Predictions of a model fitted to DFT for possibly hypothetical materials.

| crystal | method | remark | interfacial work of separation [J m-2] |
|---|---|---|---|
| LaYO3(100) [Pnma] covered by SrMg2N2(10-11) [P-3m1], fit 2 | ML-r2SCAN+rVV10 | this method failed a lab check | 1.03 |
| InSb(110) [F-43m] covered by InTaO4(110) [P2/c] | ML-r2SCAN+rVV10 | this method failed a lab check | 0.58 |
| Pd2Si(0001) [P-62m] covered by ZnGeN2(010) [Pna21], fit 4 | ML-r2SCAN+rVV10 | this method failed a lab check | 2.31 |
| WS2(0001) [P63/mmc] covered by LiB3O5(100) [Pna21] | ML-r2SCAN+rVV10 | this method failed a lab check | 0.24 |
| In(101) [I4/mmm] covered by Ru7B3(11-20) [P63mc] | ML-r2SCAN+rVV10 | this method failed a lab check | 3.12 |
| InBi(001) [P4/nmm] covered by Hf2N2S(0001) [P-3m1] | ML-r2SCAN+rVV10 | this method failed a lab check | 0.38 |
| P63/mmc V2GaC(0001) on P63mc ZnO(11-20) | ML-r2SCAN+rVV10 | this method failed a lab check | 3.16 |
| GaAs(100) [F-43m] covered by NdPdBi(110) [F-43m], fit 2 | ML-r2SCAN+rVV10 | this method failed a lab check | 1.39 |
| Cu(110) [Fm-3m] covered by Rh(100) [Fm-3m], fit 3 | ML-r2SCAN+rVV10 | this method failed a lab check | 4.10 |
| InAs(110) [F-43m] covered by Au(110) [Fm-3m], fit 2 | ML-r2SCAN+rVV10 | this method failed a lab check | 1.39 |
| Te2O5(001) [P21] covered by YTaO4(001) [P2/c] | ML-r2SCAN+rVV10 | this method failed a lab check | 1.48 |
| Ag2BaS2(0001) [P-3m1] covered by SrHg(111) [Pm-3m] | ML-r2SCAN+rVV10 | this method failed a lab check | 1.57 |
| Si(100) [Fd-3m] covered by IrO2(110) [P42/mnm] | ML-r2SCAN+rVV10 | this method failed a lab check | 3.51 |
| PdGe(111) [Pnma] covered by TiO2(101) [I41/amd] | ML-r2SCAN+rVV10 | this method failed a lab check | 0.85 |
| CuAl2(110) [I4/mcm] covered by MgAg(100) [Pm-3m] | ML-r2SCAN+rVV10 | this method failed a lab check | 2.16 |
| Ba4Ta2O9(0001) [P63/m] covered by 4H SiC(0001)B | ML-r2SCAN+rVV10 | this method failed a lab check | 1.45 |